Cr₃Sb in #59 by ML-r²SCAN => F_vib including zero-point energy at 50 K 29.5 meV per atom
Ti₈PdAl₃ in #123 by ML-r²SCAN => intensity reflection coefficient at 450 nm 53.7 %